# ML estimates for materials that may not exist

According to ML-HSE06, Sr2CoAgO4 [I4/mmm] has a predicted energy band gap of 1.47 eV.